Estimated by a model fitted to DFT

- wurtzite gallium nitride, complex of Li at the Ga position and Se at the N position: ML-HSE (remark: shallow levels aren't counted) charge-state transition level (0/1-) referenced to the VBM 0.85 eV
- zinc-blende cadmium telluride, complex of N at the Te position and a N interstitial defect: ML-HSE (remark: shallow levels aren't counted) charge-state transition level (0/2-) referenced to the VBM 1.14 eV